Predictions of a model fitted to DFT for known or invented materials (not first-principles results).

We ran ML-r2SCAN+rVV10 on Ba5SrS6 (C2/m) (at 300 K) and found that its lattice thermal diffusivity is 3.78 mm²/s.
We ran ML-r2SCAN on CuMg2O3 (Imm2) (temp. 300 K) and found that its lattice thermal diffusivity is 9.1 mm²/s.
We ran ML-r2SCAN on La2Se4O11 (C2/c) (temp. 300 K) and found that its lattice thermal diffusivity is 0.59 mm²/s.
We ran ML-r2SCAN on GdTeRu2O2F5 (P2_1) (temp. 300 K) and found that its lattice thermal diffusivity is 0.99 mm²/s.
We ran ML-r2SCAN+rVV10 on Mg2BaAs2 (P-3m1) (temp. 300 K) and found that its lattice thermal diffusivity is 5.0 mm²/s.
When Mn2Te3O11 (P-1) (temp. 300 K) is calculated with ML-r2SCAN+rVV10, the lattice thermal diffusivity is 2.75 mm²/s.
We ran ML-r2SCAN+U on Hf2ZrNi3Ge3O12 (P21/c) (at 300 K) and found that its lattice thermal diffusivity is 1.61 mm²/s.
When Ba6Ra2Cr3RuCl4O16 (Cm) (at 300 K) is calculated with ML-r2SCAN+U, the lattice thermal diffusivity is 0.54 mm²/s.
We ran ML-r2SCAN+rVV10 on Zn2Mg2Ba3Sb4 (P-3m1) (temp. 300 K) and found that its lattice thermal diffusivity is 2.06 mm²/s.
When BeVO6P (P2_1/c) (temp. 300 K) is calculated with ML-r2SCAN, the lattice thermal diffusivity is 2.00 mm²/s.
We ran ML-r2SCAN on Li3SbO3 (I-43m) (at 300 K) and found that its lattice thermal diffusivity is 1.44 mm²/s.
We ran ML-r2SCAN on TiCa3SrN4 (Cm) (temp. 300 K) and found that its lattice thermal diffusivity is 2.23 mm²/s.
When C9H13NO6S (P21) (at 300 K) is calculated with ML-r2SCAN+rVV10, the lattice thermal diffusivity is 0.66 mm²/s.
We ran ML-r2SCAN on H16C17NO5 (C2) (at 300 K) and found that its lattice thermal diffusivity is 0.75 mm²/s.
When thorium oxide telluride (P4/nmm) (temp. 300 K) is calculated with ML-r2SCAN+rVV10, the lattice thermal diffusivity is 3.62 mm²/s.
We ran ML-r2SCAN on NaSi2N3 (Cmc2_1) (temp. 300 K) and found that its lattice thermal diffusivity is 16.8 mm²/s.
When CsVO5P (C2) (temp. 300 K) is calculated with ML-r2SCAN+U, the lattice thermal diffusivity is 0.68 mm²/s.
We ran ML-r2SCAN on MgBiO5P (P-1) (temp. 300 K) and found that its lattice thermal diffusivity is 1.84 mm²/s.
We ran ML-r2SCAN+rVV10 on BeAl2Cd4Te5Se3 (P-3m1) (at 300 K) and found that its lattice thermal diffusivity is 2.05 mm²/s.
When RbInSe2O8 (R-3) (temp. 300 K) is calculated with ML-r2SCAN, the lattice thermal diffusivity is 0.57 mm²/s.
We ran ML-r2SCAN+rVV10 on BaIn2As2 (P63/mmc) (at 300 K) and found that its lattice thermal diffusivity is 3.59 mm²/s.
We ran ML-r2SCAN+rVV10 on K2HgSnS4 (I-42m) (at 300 K) and found that its lattice thermal diffusivity is 0.67 mm²/s.
We ran ML-r2SCAN+U on MnSiSnO6 (P4_2nm) (temp. 300 K) and found that its lattice thermal diffusivity is 7.8 mm²/s.
When Al2Cd2S5 (P-3m1) (temp. 300 K) is calculated with ML-r2SCAN, the lattice thermal diffusivity is 2.51 mm²/s.
We ran ML-r2SCAN+rVV10 on K4PbI6 (R-3c) (at 300 K) and found that its lattice thermal diffusivity is 0.359 mm²/s.
When KNiH3 (Pm-3m) (at 300 K) is calculated with ML-r2SCAN, the lattice thermal diffusivity is 10.9 mm²/s.
When InAl2Na9S9 (P2_1/c) (temp. 300 K) is calculated with ML-r2SCAN, the lattice thermal diffusivity is 0.42 mm²/s.
When ordered InAgTe0.75Se0.75S0.5 (Pnma) (temp. 300 K) is calculated with ML-r2SCAN, the lattice thermal diffusivity is 0.341 mm²/s.
When Rb2Na5AlIr2F18 (P1) (at 300 K) is calculated with ML-r2SCAN, the lattice thermal diffusivity is 0.319 mm²/s.
We ran ML-r2SCAN on Ga2Y2La2O9 (Pnma) (temp. 300 K) and found that its lattice thermal diffusivity is 1.75 mm²/s.
We ran ML-r2SCAN on Mg2CuTeO6 (I4/m) (at 300 K) and found that its lattice thermal diffusivity is 2.92 mm²/s.
When V2RbCs3O7 (C2/m) (temp. 300 K) is calculated with ML-r2SCAN, the lattice thermal diffusivity is 0.370 mm²/s.